Properties predicted by machine learning for known or invented materials (not calculations).

amorphous Sn16Te60Se24 by ML-r2SCAN+D3 (remark: a learned potential made the glass) → energy of formation (E_form) -0.01 eV/atom
glassy 51.4Al₂O₃–39Ta₂O₅–9.5GeO₂ (mol%) by ML-r2SCAN (remark: a learned potential made the glass) → energy of formation (E_form) -2.99 eV/atom
amorphous Si54Sr30Y16 oxide by ML-r2SCAN (remark: a learned potential made the glass) → energy of formation (E_form) -3.22 eV/atom
glassy 59Al₂O₃–41Ta₂O₅ (mol%) by ML-r2SCAN (remark: a learned potential made the glass) → energy of formation (E_form) -3.04 eV/atom
glassy 39.4Al₂O₃–18.1La₂O₃–28.3SiO₂–14.2TiO₂ (mol%) by ML-r2SCAN (remark: a learned potential made the glass) → energy of formation (E_form) -3.27 eV/atom
amorphous Al71Ta14Ti8Se7 oxide by ML-r2SCAN (remark: a learned potential made the glass) → energy of formation (E_form) -3.00 eV/atom
amorphous Si61Al39 oxynitride with 40% N by ML-r2SCAN (remark: a learned potential made the glass) → energy of formation (E_form) -2.16 eV/atom
glassy Sb₃₁Ge₁₂As₁₈Se₃₉ by ML-r2SCAN+D3 (remark: a learned potential made the glass) → energy of formation (E_form) -0.06 eV/atom
amorphous Ge17Sb24Te59 by ML-r2SCAN+D3 (remark: a learned potential made the glass) → energy of formation (E_form) 0.02 eV/atom
amorphous Ta56Mg23Al21 oxynitride with 20% N by ML-r2SCAN (remark: a learned potential made the glass) → energy of formation (E_form) -2.53 eV/atom
glassy Ge₂₅S₄₅Se₃₀ by ML-r2SCAN+D3 (remark: a learned potential made the glass) → energy of formation (E_form) -0.16 eV/atom
amorphous Si82Mg18 oxynitride with 27% N by ML-r2SCAN (remark: a learned potential made the glass) → energy of formation (E_form) -2.33 eV/atom
amorphous Al68Ta32 oxynitride with 28% N by ML-r2SCAN (remark: a learned potential made the glass) → energy of formation (E_form) -2.46 eV/atom
amorphous Ge18As44Ga7S31 by ML-r2SCAN+D3 (remark: a learned potential made the glass) → energy of formation (E_form) -0.12 eV/atom
glassy Si₀.₇₂Al₀.₂₈O₁.₆₄₅N₀.₁₄₃ by ML-r2SCAN (remark: a learned potential made the glass) → energy of formation (E_form) -2.77 eV/atom
glassy 77.7SiO₂–14.3Sc₂O₃–8TiO₂ (mol%) by ML-r2SCAN (remark: a learned potential made the glass) → energy of formation (E_form) -3.09 eV/atom
glassy Ge₂₆S₃₇Te₃₇ by ML-r2SCAN+D3 (remark: a learned potential made the glass) → energy of formation (E_form) -0.11 eV/atom
amorphous Ge14S86 by ML-r2SCAN+D3 (remark: a learned potential made the glass) → energy of formation (E_form) -0.07 eV/atom
glassy 97SiO₂–3MgO (mol%) by ML-r2SCAN (remark: a learned potential made the glass) → energy of formation (E_form) -2.92 eV/atom
amorphous Ge80Ti20 oxide by ML-r2SCAN (remark: a learned potential made the glass) → energy of formation (E_form) -2.28 eV/atom
glassy Si₉Ga₃S₈₈ by ML-r2SCAN+D3 (remark: a learned potential made the glass) → energy of formation (E_form) -0.16 eV/atom
glassy Ge₁₅As₅₂Te₃₃ by ML-r2SCAN+D3 (remark: a learned potential made the glass) → energy of formation (E_form) 0.10 eV/atom
glassy 39.9La₂O₃–60.1SiO₂ (mol%) by ML-r2SCAN (remark: a learned potential made the glass) → energy of formation (E_form) -3.43 eV/atom
amorphous Ta56Si44 oxynitride with 35% N by ML-r2SCAN (remark: a learned potential made the glass) → energy of formation (E_form) -2.16 eV/atom